# Surrogate-model predictions for materials that may not exist

Calculations on the Hf2 Hg3 Pd1 (0001) surface (#164) with ML-r²SCAN yield a surface energy of 0.70 J/m².
With ML-r²SCAN+rVV10, we obtain for the (111) surface of KFe4Sb12 (Im-3) a surface energy of 0.88 J/m².
With ML-r²SCAN, we obtain for LiYMo6S8 (P-1) (temperature: 300) a mean lattice thermal conductivity with one isotope of each element at 300 K by the Boltzmann equation in r2SCAN of 1.48 W/(m K).
Calculations on glassy Si–As–Te–Se (46 at.% Si, 15 at.% As, 15 at.% Te and 24 at.% Se) with an ML model of a learned potential yield a density of 3.67 g/cm³.
Calculations on largely disordered BaC in contact with a-HfO2 with ML-r²SCAN (remark: a learned potential made the glass) yield a unrelaxed work of separation of 2.44 J/m².
With ML-r²SCAN+rVV10, we obtain for glassy BNaOx (B:Na = 73:27) (remark: a learned potential made the glass) a density of 2.14 g/cm³.
With ML-HSE, we obtain for (MgH4)2SO3·H2O (#14) a predicted band gap of 5.46 eV.
With ML-r²SCAN, we obtain for the (301) surface of CaPr2PdO5 (P4/mbm) a surface energy of 1.30 J/m².